Within ML-DFT (r2SCAN), TiGa2Al3 (Cmmm) is found to have an elastic shear modulus of 57 GPa.
The (10-1) face of Sr3MoN4 (P-1, No. 2) was studied in ML-DFT (r2SCAN), where its ionization potential (IP) equals 2.5 eV.
The (210) face of ordered Mg0.2Zn0.8S (I-4, No. 82) (from the bulk band edges) was studied in ML-hybrid DFT (HSE06), where its ionization potential (IP) equals 6.8 eV.
tetragonal molybdenum dioxide (101) deposited on monoclinic LSO(11-1) was studied in ML-r2SCAN+rVV10 (remark: this method failed a lab check), where its work of separation equals 1.7 J/m2.
2L-NbCoS4 was studied in ML-r2SCAN+rVV10 (remark: this method failed a lab check), where its work of separation equals 0.35 J/m2.
Within ML-r2SCAN+U, the (010) face of Li2MnFe(BO3)2 (Cc, No. 9) is found to have a surface formation energy of 0.8 J/m2.
Within ML-r2SCAN with HSE06's shift, amorphous Sb34S66 (remark: a learned potential made the glass; this method failed a lab check) is found to have an estimated Tauc gap of 1.8 eV.
Within ML-r2SCAN with HSE06 band edges, MgIn in contact with AlGaAs2(001) (remark: this method failed a lab check) is found to have an n-type barrier height of 0.8 eV.